1. CuAuBi (P-3m1), neutral Au vacancy, Au-rich: ML-r2SCAN net magnetic moment change Δμ 0.00 μB
2. Fe3Ga13 (R3c), neutral Ga vacancy, Ga-rich: ML-r2SCAN net magnetic moment change Δμ 0.03 μB
3. Co2HfSi (Fm-3m), neutral Co vacancy, Co-rich: ML-r2SCAN net magnetic moment change Δμ -3.23 μB
4. Nb2PS10 (P21212), neutral S vacancy, S-rich: ML-r²SCAN+rVV10 net magnetic moment change Δμ 0.00 μB
5. triclinic Fe4AgAl (P-1, No. 2), V_Fe^{0} defect, Fe-rich limit: ML-r2SCAN net magnetic moment change Δμ -2.31 μB
6. hexagonal CuCo2 (P63/mmc, No. 194), V_Co^{0} defect, Co-rich limit: ML-r2SCAN net magnetic moment change Δμ -1.49 μB
7. PbGeS3 (Pnma), neutral Pb vacancy, Pb-rich: ML-r²SCAN+rVV10 net magnetic moment change Δμ 0.00 μB
8. tetragonal Ba2HfS4 (P4122, No. 91), V_Ba^{0} defect, Ba-rich limit: ML-r2SCAN net magnetic moment change Δμ -0.01 μB
9. TlTaO4 (P-1), neutral O vacancy, O-rich: ML-r2SCAN net magnetic moment change Δμ -0.01 μB
10. hexagonal Ti2AlC (P63/mmc, No. 194), V_Al^{0} defect, Al-rich limit: ML-r2SCAN net magnetic moment change Δμ 0.00 μB
11. orthorhombic FrAcSiS4 (P212121, No. 19), V_S^{0} defect, S-rich limit: ML-r²SCAN+rVV10 net magnetic moment change Δμ 0.00 μB
12. tetragonal K2HgF4 (I4/mmm, No. 139), V_F^{0} defect, F-rich limit: ML-r2SCAN net magnetic moment change Δμ 0.88 μB